Machine-learning estimates, not calculations

WSi₂(110) [I4/mmm]/RbTbS₂(10-11) [R-3m] interface by ML-r2SCAN+rVV10 (remark: this method failed a lab check: work of separation) -> separation work 0.79 J/m2
LaRh₂(100) [Fd-3m]/BaO₂(001) [I4/mmm] interface by ML-r2SCAN+rVV10 (remark: this method failed a lab check: work of separation) -> separation work 2.92 J/m2
Co₂MnSn(100) [Fm-3m]/PdHg(101) [P4/mmm] interface by ML-r2SCAN+rVV10 -> separation work 3.14 J/m2
Ge₂As₂Te₅(0001) [P-3m1]/InTaO₄(010) [P2/c] interface by ML-r2SCAN+rVV10 -> separation work 0.46 J/m2